At the ML-HSE06 + spin-orbit coupling level, the In0.3125Al0.6875As0.9375P0.0625/germanium heterojunction, (001) orientation, at the in-plane lattice constant of ZnSe0.9375Te0.0625 (remark: this method failed a lab check) shows a VBO (first layer − the second layer) of -0.9 eV.
According to ML-r²SCAN+rVV10, the (10-11) Na4ZnP2 surface (space group R-3m, No. 166) (from the bulk band edges) has an ionization potential (IP) of 3.0 eV.
According to ML-r²SCAN+rVV10 with HSE06 band edges, the 1L molybdenum ditelluride/lead(111) interface (remark: this method failed a lab check) has an electron injection barrier of 0.4 eV.
According to an ML model of a learned potential, amorphous Al87Sr9Si4 oxide has a ρ_mass of 3.1 g/cm3.
According to ML-r2SCAN meta-GGA, amorphous SiO2/HfO2 with a mixed-oxide dipole layer (75% Sc, 25% Al) (remark: a learned potential made the glass; this method failed a lab check; the HfO2 is largely crystalline) has a Vth shift of -0.07 V.
According to ML-r2SCAN meta-GGA, KV3O6(SeO3)2 (space group P63) (temperature: 300) has a mean κ_lat at 300 K with no phonon–isotope scattering (r2SCAN phonon BTE) of 1.4 W m-1 K-1.
At the ML-r2SCAN meta-GGA level, BaSr3Si12Pt4 (space group Cm) shows an incompressibility of 98 GPa.
According to ML-r2SCAN meta-GGA, Ti3NbAs2 (space group R-3) has a ΔHf of -0.8 eV atom⁻¹.
At the ML-r2SCAN meta-GGA level, a neutral As vacancy in As (space group Fd-3m) (As-rich) shows a formation energy E_f of 1.8 eV.
According to ML-r2SCAN meta-GGA, the (010) surface of HfThAl4O10 (space group P-1) has a surface energy of 1.4 J m⁻².
At the ML-HSE06 hybrid DFT level, Ga3SbS6 (space group P21/m, No. 11) shows an optical dielectric constant of 6.9.
According to ML-HSE06 hybrid DFT, Pb_Bi in BaBi2B4O10 (space group P21/c, No. 14) (remark: further charges may be stable) has a charge-state transition level (+/0) referenced to the VBM of 0.8 eV.